An isolated Ni impurity in Mo [Im-3m, cubic] was studied in ML-r2SCAN, where its heat of solution from its element equals 0.9 eV.
An isolated Cu impurity in β-Co was studied in ML-r2SCAN, where its heat of solution from its element equals 0.5 eV.